compound	symmetry	functional	linear spin-splitting coefficient for holes [eV Å]
Na3Gd2(BO3)3	#38	ML-r2SCAN + SOC	0.0790
Cs2CdNb2O7	Imm2	ML-r2SCAN + SOC	0.1020
Cs2Sc4O7	#14	ML-r2SCAN + SOC	0.0000
C14H16N6NiO4S2	#2	ML-r2SCAN + SOC	0.0000